At the ML-r2SCAN+U+rVV10 level, triclinic Ge2(C2O4)(HPO4)2·2H2O (P-1) (at 300 kelvin) shows an isotopically pure lattice thermal conductivity of 3.2 W/(m K).
At the ML-r2SCAN level, triclinic Ba3(PSe4)(PO4) (P-1) (at 300 kelvin) shows an isotopically pure lattice thermal conductivity of 0.5 W/(m K).
At the ML-r2SCAN level, monoclinic Na2In2SiS6 (Cc) (at 300 kelvin) shows an isotopically pure lattice thermal conductivity of 0.7 W/(m K).
According to ML-r2SCAN, monoclinic CaSrPu2O6 (P21/m) has a mean lattice thermal conductivity with one isotope of each element at 300 K by the Boltzmann equation in r2SCAN of 2.7 W/(m K).
According to ML-r2SCAN+U, trigonal Mg2GaO3 (P-3m1) (at 300 kelvin) has an isotopically pure lattice thermal conductivity of 14 W/(m K).
According to ML-r2SCAN+rVV10, orthorhombic BeSnAsP (Cmm2) (at 300 kelvin) has an isotopically pure lattice thermal conductivity of 33 W/(m K).
According to ML-r2SCAN, monoclinic C4H2Ag2O4 (P21/c) has a mean lattice thermal conductivity with one isotope of each element at 300 K by the Boltzmann equation in r2SCAN of 1.2 W/(m K).
At the ML-r2SCAN level, monoclinic MgAl2GeP4 (Pc) (at 300 kelvin) shows an isotopically pure lattice thermal conductivity of 30 W/(m K).
At the ML-r2SCAN+U level, rhombohedral Ni2YNbO6 (R3) (at 300 kelvin) shows an isotopically pure lattice thermal conductivity of 6 W/(m K).
At the ML-r2SCAN level, monoclinic PtTi2O6 (C2/m) (at 300 kelvin) shows an isotopically pure lattice thermal conductivity of 13 W/(m K).
At the ML-r2SCAN level, monoclinic Y2MoO6 (at 300 kelvin) shows an isotopically pure lattice thermal conductivity of 2.9 W/(m K).
According to ML-r2SCAN, orthorhombic Ga3Te4As4P3 (Cmcm) (at 300 kelvin) has an isotopically pure lattice thermal conductivity of 4 W/(m K).
According to ML-r2SCAN, orthorhombic Mg2HgTe3 (Cmc21) (temperature: 300) has a mean lattice thermal conductivity with one isotope of each element at 300 K by the Boltzmann equation in r2SCAN of 1.3 W/(m K).
According to ML-r2SCAN, monoclinic NaCu2AuO4 (C2/m) (temperature: 300) has a mean lattice thermal conductivity with one isotope of each element at 300 K by the Boltzmann equation in r2SCAN of 13 W/(m K).
According to ML-r2SCAN, YFeN2 (R-3m) (temperature: 300) has a mean lattice thermal conductivity with one isotope of each element at 300 K by the Boltzmann equation in r2SCAN of 13 W/(m K).
At the ML-r2SCAN+rVV10 level, cubic Mg3BeS4 (P-43m) (temperature: 300) shows a mean lattice thermal conductivity with one isotope of each element at 300 K by the Boltzmann equation in r2SCAN of 23 W/(m K).